Within ML-r²SCAN+rVV10 with HSE06 band edges, dititanium carbide (100) (Fd-3m)/Cu₂CdSnTe₄(001) (I-42m) (remark: this method failed a lab check) is found to have a ΦBn of 0.18 eV. amorphous Al-Ba-O-N (cation ratio Al:Ba = 90:10, N/(N+O) = 0.31) was studied in ML-r²SCAN+rVV10 (remark: a learned potential made the glass), where its mass density ρm equals 3.46 g/cc. The H interstitial in O₉Sb₃Sc (P2₁/m) was studied in ML-HSE06 (remark: further charges may be stable), where its (+/0) level relative to the valence band maximum equals 3.38 eV. tetragonal Heusler FeRh₂Sn was studied in ML-r2SCAN, where its resistivity ρ at 300 K equals 8.5 μΩ cm. a-Al₀.₅Er₀.₅Si₁.₀₉Pa₀.₂₇ deposited on gallium nitride was studied in ML-r²SCAN with hybrid band edges (remark: a learned potential made the glass; this method failed a lab check; 4f levels left out), where its conduction band offset (Al₀.₅Er₀.₅Si₁.₀₉Pa₀.₂₇ minus GaN) equals 0.83 eV. Within ML-r²SCAN+U, La₄MgO₁₃Si₃ (P6₃) is found to have a predicted E_gap of 5.25 eV. Within ML-HSE06 with spin–orbit coupling, GaAs0.1875Sb0.8125/In0.8125Ga0.1875As on InP(001) (remark: this method failed a lab check) is found to have a conduction-band offset (In₀.₈₁₂₅Ga₀.₁₈₇₅As minus GaAs₀.₁₈₇₅Sb₀.₈₁₂₅) of -0.82 eV. Al₅Ba₅Pb (P-6m2) was studied in ML-PBEsol with spin–orbit coupling, where its resistivity ρ at 300 K equals 85 μΩ cm. amorphous Si21Sb11Te68 was studied in ML-r2SCAN (remark: a learned potential made the glass), where its εs equals 17.2. Within ML-r2SCAN, the Pt_Ga + Ga_Pt antisite pair in Ga₃La₂Pt₄ (Cmce) (charge: 0) is found to have an E_f (close antisite pair) of 0.88 eV. Within ML-PBEsol+U, FrGdO₂ (Fdd2) (remark: without LO-TO splitting) is found to have a highest phonon wavenumber at q = 0 (without LO–TO splitting) of 507 cm^-1. Within ML-r²SCAN+rVV10, nickel(111) on top of Zr-terminated zirconium diboride (0001) (aluminium diboride type) (remark: this method failed a lab check) is found to have an interfacial work of separation of 5.07 J/m². the Cd₀.₄₃₇₅Mg₀.₅₆₂₅S/magnesium selenide interface on a (001) InP substrate was studied in ML-HSE06 with spin–orbit coupling (remark: this method failed a lab check), where its valence-band offset (Cd₀.₄₃₇₅Mg₀.₅₆₂₅S minus MgSe) equals -0.16 eV. Within ML-r²SCAN+rVV10 with HSE06 band edges, TiN(001) on NaTaO3(120) (orthorhombic perovskite structure) is found to have a ΦBn of -0.27 eV. distrontium silicide (Sr₂Si) (Pnma) (T/K = 300) was studied in ML-r2SCAN, where its lattice thermal conductivity κ_pure of isotopically pure material equals 1.56 W/(m K). a tungsten diphosphide/gallium phosphide (100) Schottky contact was studied in ML-r2SCAN, where its interfacial energy per unit area (γ_int) equals 1.51 J/m².